Machine-learning estimates for materials that may not exist (not first-principles results):

When the (110) surface of Ba2Mg3TaAg3As6 (F-43m) is calculated with an ML model of the study of adsorption in HSE06 (starting from r²SCAN's structures), the HSE06 adsorption energy of CO is -0.65 eV.
When the (01-12) Pt3CTe surface (R-3, rhombohedral) is calculated with ML-BEEF-vdW, on RPBE's structures, the BEEF-vdW hydrogen adsorption energy E_ads is -0.21 eV.
When the (001) CoNi6Ga surface (P4/nmm, tetragonal) is calculated with ML-RPBE, the E_ad of S using RPBE is -1.84 eV.
When the (100) BaSrHf2O6 surface (I4mm, tetragonal) is calculated with ML-r2SCAN, the F adsorption energy (r2SCAN) is -0.16 eV.
When the (010) Y6Pt5Au surface (Cmmm, orthorhombic) is calculated with ML-RPBE, the E_ad of H using RPBE is -0.34 eV.
When the (112) surface of Ru2B4InGa (P4/mmm) is calculated with ML-RPBE, the E_ad of O using RPBE is -0.76 eV.
When the (100) CaCN2 surface (Pnma, orthorhombic) is calculated with an ML model of the study of adsorption in HSE06+D4 (starting from r²SCAN's structures), the E_ads(C) from HSE06+D4 is 4.80 eV.
When the (011) TmPtSn surface (P-1, triclinic) is calculated with ML-RPBE, the E_ad of H using RPBE is -0.24 eV.
When the (10-14) HfZrIn2 surface (R-3m, rhombohedral) is calculated with ML-r2SCAN, the H adsorption energy (r2SCAN) is -0.80 eV.
We ran ML-RPBE on the (110) Ca4BiSb surface (I4/mmm, tetragonal) and found that its E_ad of H using RPBE is -0.63 eV.
We ran ML-RPBE on the (100) surface of Mn3CuC (Pm-3m) and found that its E_ad of N using RPBE is -0.78 eV.
We ran ML-r2SCAN on the (111) CuHf7 surface (Fm-3m, cubic) and found that its S adsorption energy (r2SCAN) is -3.87 eV.